Output of a DFT surrogate for materials that may not exist

ML-r2SCAN+rVV10 gives a-Ta–Se (58 at.% Ta and 42 at.% Se) (remark: a learned potential made the glass) a formation energy of -0.5 eV/atom. ML-r²SCAN gives a pair of Pt_Ir and Ir_Pt antisite defects in PtIrMg$_{4}$La$_{2}$ (Amm2, no. 38) (charge: 0) an energy to exchange two nearby atoms of 0.2 eV. ML-r²SCAN predicts that a Co$_{3}$Hf electrode on amorphous HfO$_{2}$ (remark: a learned potential made the glass; this method failed a lab check) has an effective work function of 3.9 eV. ML-r2SCAN+rVV10 with HSE06 band edges predicts that I4/mcm TlInSe$_{2}$(100) on a P-4m2 InGaSb$_{2}$(001) [zincblende (100)] substrate has a valence offset (film less substrate) of -1.3 eV. ML-HSE gives SnBi$_{2}$O$_{5}$ (101) (Pnma, no. 62) (from the bulk band edges) an ionization energy of 5.8 eV. ML-r2SCAN+U gives CuMnO2 (R-3m) a mean linear thermal expansion at 300 K of 6 ppm/K. ML-HSE gives P on Si's site in SiSe2 (P21/c) (remark: further charges may be stable) a transition level above valence band (0/-1) of 2.0 eV. ML-r²SCAN predicts that Ir$_{2}$Ta$_{2}$Ca (I4/mmm, no. 139) has a bulk modulus of 158 GPa.